{"formula": "Ag3Sn12Pt2Rh", "sg": "I4/mcm", "xc": "ML-r2SCAN", "R(450 nm) [%]": 67}